All results below come from a machine-learned surrogate that estimates what the named method would give; none is a calculation or measurement. Some random noise has been added.

Within surrogate HSE06 hybrid DFT, the binding energy (positive if they attract) (between neutral defects) for a cadmium–phosphorus defect pair (Cd_Ge–P_O) in tetragonal germanium dioxide comes to 3.0 eV.
Entry for the sulfur-chlorine pair (Sᵢ–Cl_As) in cubic boron arsenide (F4̄3m, no. 216): surrogate HSE06 hybrid DFT E_bind (isolated defects minus complex) for neutral defects = about 3.1 eV.
When a B substitutional on Zn complexed with an O substitutional on S in zinc-blende ZnS (F-43m) is treated with surrogate HSE06 hybrid DFT, the pair binding energy (neutral pair from neutral constituents, energy released on pairing) is about 1.0 eV.
For the association energy (positive if bound) for neutral defects for the complex formed by Li incorporated on the Ga sublattice and an interstitial Sc atom (Li(Ga)–Scᵢ) in InGaZnO₄ (P2/m, ordered alloy structure), the surrogate HSE06 hybrid DFT value is 5.2 eV.
For Ge on Sn's site next to interstitial Nb in alpha-SnO (P4/nmm), the binding energy of the complex (> 0 is attractive) for neutral defects expected from surrogate HSE06 hybrid DFT is about 0.9 eV.
Q: What is the surrogate HSE06 hybrid DFT pair binding energy (energy of the isolated neutral defects minus that of the neutral pair) for the Ni-on-Te substitution adjacent to a single O adatom in ML MoTe2? A: 2.64 eV.
The complex binding energy (neutral defects, positive = bound) obtained with surrogate HSE06 hybrid DFT for a Te-for-O substitution neighboring an interstitial Pd atom in rutile titanium dioxide is 0.0 eV.
We consider the antimony-tantalum pair (SbO–TaSc) in cubic Sc2O3, for which the surrogate HSE06 hybrid DFT E_bind for neutral defects (positive means attraction) is 2.5 eV.
Modelling Al_Ti-Sc_i in anatase (titanium dioxide) with surrogate HSE06 hybrid DFT, one finds that the complex binding energy (positive if bound) for neutral defects is 3.8 eV.
System: the vacancy–nickel complex (Vac_Al–Ni_Al) in 2H-AlN; functional: surrogate HSE06 hybrid DFT; binding energy (neutral defects, energy released on pairing): 1.2 eV.
At the surrogate HSE06 hybrid DFT level, the binding energy (positive if they attract) (between neutral defects) for As on N's site next to interstitial Sc in wurtzite AlN (P63mc) is 1.09 eV.
